Rough figures, taken from calculations and perturbed at random.

Based on approximate DFT-HSE06, the transition level above valence band (0/-2) for a vacancy–O defect pair (Vac_{N}–O_{N}) in c-BN (remark: O_N–v_N(-2) can rearrange into a lower defect; O_N–v_N(-2) has rearranged away from the named sites; O_N–v_N can rearrange into a lower defect; at or just beyond a band edge in HSE06) is estimated at about 5.88 eV.
In this work, the transition level above valence band (-1/-2) for a molybdenum divacancy (Vac_{Mo}–Vac_{Mo}) in 2H-MoS₂ (P6₃/mmc, hexagonal) (remark: v_Mo–v_Mo(-1) can rearrange into a lower defect; v_Mo–v_Mo can rearrange into a lower defect; the host may rearrange around v_Mo–v_Mo(-1)) at the approximate DFT-r2SCAN level is 0.63 eV.
With the approximate DFT-HSE06 functional, the transition level above valence band (+1/-1) for a Hf–Ga defect pair (Hf_{Al}–Ga_{Al}) in alpha-Al₂O₃ works out to 6.34 eV.
Turning to vanadium on the Si site complexed with Cl on the C site in 4H-SiC (remark: Cl_C–vanadium_Si(+4) may not be converged; at or just beyond a band edge in HSE06), the approximate DFT-r2SCAN transition level above valence band (+4/+3) amounts to about -0.2 eV.
The approximate PBE0 functional places the transition level above valence band (+1/0) for a vacancy–Ge defect pair (Vac_{La}–Ge_{La}) in A-La₂O₃ (remark: the host may rearrange around Ge_La–v_La(+1); the host may rearrange around Ge_La–v_La(0); Ge_La–v_La can rearrange into a lower defect) at about 1.4 eV.
